Machine-learning estimates, not calculations

We ran ML-estimated HSE06 on the first-neighbour pair formed by Sc occupying one Ga site and Zr on the Ga sublattice in β-Ga2O3 (C2/m) and found that its binding energy evaluated at the conduction band's bottom is 0.08 eV.
We ran estimated HSE06 on the first-neighbour pair formed by Ga occupying one Sn site and one Si atom in place of a host O atom in litharge-type SnO and found that its binding energy associated with Ga_Sn(-1) + Si_O(+4) → Ga_Sn–Si_O(+3) is 2.09 eV.
When Fe on Al's site next to Ga on Al's site in wurtzite AlN is calculated with surrogate HSE06, the binding energy (positive if they attract) (Fe_Al(-1) + Ga_Al(0) → Fe_Al–Ga_Al(-1)) is -0.01 eV.
We ran ML-predicted HSE06 on the Ge_Zn-Nb_Zn complex in wurtzite ZnO and found that its complex binding energy with E_F at the conduction band's bottom is 0.29 eV.
We ran surrogate HSE06 on the first-neighbour pair formed by the Cl interstitial and the K_La substitutional defect in hexagonal La2O3 (P-3m1) and found that its binding energy (positive if they attract) (K_La(-2) + Cl_i(0) → K_La–Cl_i(-2)) is 0.51 eV.
When a complex of O substituting for Hf and Zr in place of one Hf atom in monoclinic HfO2 is calculated with estimated HSE06, the defect-pair binding energy for O_Hf(+2) + Zr_Hf(0) → O_Hf–Zr_Hf(+2) is 0.12 eV.
We ran ML-estimated HSE06 on As on Ga's site next to interstitial Ni in wurtzite GaN (P63mc) and found that its binding energy of the +3 complex is -1.09 eV.
We ran ML-estimated HSE06 on the P_Ge-Li_i pair in diamond-cubic Ge (Fd-3m) and found that its fixed-charge binding energy (q = 0) is 0.02 eV.